Surrogate-model predictions (not simulated directly).

ML-r²SCAN+rVV10 run on Sc3Sb2S in Immm finished: unscreened plasma energy of free electrons = 3.60 eV
ML-DFT-r2SCAN run on CoGe12Mn2Rh3Y6 in No. 189 finished: unscreened plasma energy of free electrons = 2.33 eV
ML-DFT-r2SCAN run on Bi2TePd15 in P-31m finished: unscreened plasma energy of free electrons = 3.05 eV
ML-DFT-r2SCAN run on Pd2SiSr2 in No. 15 finished: unscreened plasma energy of free electrons = 2.76 eV
ML-DFT-r2SCAN run on Mn3Pt12Sb in No. 166 finished: unscreened plasma energy of free electrons = 3.62 eV
ML-DFT-r2SCAN run on AlAu3Sr in No. 71 finished: unscreened plasma energy of free electrons = 4.77 eV
ML-DFT-r2SCAN run on Ca2PdSn9 in P4/mmm finished: unscreened plasma energy of free electrons = 4.46 eV
ML-DFT-r2SCAN run on In6SeS3 in R-3m finished: unscreened plasma energy of free electrons = 2.00 eV
ML-DFT-r2SCAN run on B2Co2Nd in No. 70 finished: unscreened plasma energy of free electrons = 3.33 eV
ML-DFT-r2SCAN run on AgCaSn8Sr in No. 36 finished: unscreened plasma energy of free electrons = 3.97 eV
ML-DFT-r2SCAN run on In2SnSr in No. 11 finished: unscreened plasma energy of free electrons = 3.07 eV
ML-DFT-r2SCAN run on As3Ca2CuRh4 in No. 115 finished: unscreened plasma energy of free electrons = 3.44 eV
ML-DFT-r2SCAN run on RhYZr in No. 62 finished: unscreened plasma energy of free electrons = 2.69 eV
ML-DFT-r2SCAN run on Zr3FeSnGe3 in Pm-3m finished: unscreened plasma energy of free electrons = 2.63 eV
ML-DFT-r2SCAN run on CuMoSi in No. 160 finished: unscreened plasma energy of free electrons = 3.67 eV
ML-DFT-r2SCAN run on CuGeLaPd in No. 63 finished: unscreened plasma energy of free electrons = 4.14 eV
ML-DFT-r2SCAN run on AuRh8 in No. 139 finished: unscreened plasma energy of free electrons = 6.15 eV
ML-DFT-r2SCAN run on Na6HfScSn2Pd4 in R-3 finished: unscreened plasma energy of free electrons = 2.41 eV
ML-DFT-r2SCAN run on Mo6NbSn2W12 in No. 44 finished: unscreened plasma energy of free electrons = 4.24 eV
ML-r²SCAN+rVV10 run on Bi4GeHg2 in No. 6 finished: unscreened plasma energy of free electrons = 3.77 eV
ML-DFT-r2SCAN run on AsRhTa6 in No. 200 finished: unscreened plasma energy of free electrons = 3.06 eV
ML-DFT-r2SCAN run on BPd2 in No. 140 finished: unscreened plasma energy of free electrons = 5.87 eV
ML-DFT-r2SCAN run on AuB3Sr2 in No. 69 finished: unscreened plasma energy of free electrons = 3.74 eV
ML-DFT-r2SCAN run on CoGaLi6Ni2 in No. 160 finished: unscreened plasma energy of free electrons = 3.86 eV
ML-DFT-r2SCAN run on GeLa4Se2Te in No. 10 finished: unscreened plasma energy of free electrons = 3.43 eV
ML-r²SCAN+rVV10 run on CoNiS4 in No. 12 finished: unscreened plasma energy of free electrons = 3.56 eV
ML-DFT-r2SCAN run on TmCoGa in P-62m finished: unscreened plasma energy of free electrons = 2.43 eV
ML-DFT-r2SCAN run on ScRuRh2Sn in P4/mmm finished: unscreened plasma energy of free electrons = 3.85 eV
ML-DFT-r2SCAN run on BeInZr in No. 46 finished: unscreened plasma energy of free electrons = 3.25 eV
ML-r²SCAN+rVV10 run on BiHfSr in No. 139 finished: unscreened plasma energy of free electrons = 2.84 eV
ML-DFT-r2SCAN run on Ag7Au5La4Nb4 in No. 123 finished: unscreened plasma energy of free electrons = 3.30 eV
ML-DFT-r2SCAN run on InLa2MgSr in No. 10 finished: unscreened plasma energy of free electrons = 2.23 eV